Machine-learning estimates for possibly hypothetical materials (not calculations).

formula & theory & result \\
\hline
CdS/GaAs0.875P0.125 on GaAs(001) & ML-HSE06 + spin-orbit coupling & estimated E$_g$(CdS) 2.0 eV \\
AlAs/Al$_{0.3125}$In$_{0.6875}$P interface, coherently strained to (001)-oriented In$_{0.875}$Al$_{0.125}$As & ML-HSE06 + spin-orbit coupling & estimated E$_g$(AlAs) 1.3 eV \\
In$_{0.125}$Al$_{0.0625}$Ga$_{0.8125}$As$_{0.75}$Sb$_{0.25}$/InP interface, coherently strained to (001)-oriented InP & ML-HSE06 + spin-orbit coupling & estimated E$_g$(In$_{0.125}$Al$_{0.0625}$Ga$_{0.8125}$As$_{0.75}$Sb$_{0.25}$) 0.7 eV \\
In0.25Al0.0625Ga0.6875As/Hg0.5Mg0.5S0.875Te0.125 on In0.035Al0.965As(001) & ML-HSE06 + spin-orbit coupling & estimated E$_g$(In$_{0.25}$Al$_{0.0625}$Ga$_{0.6875}$As) 1.1 eV \\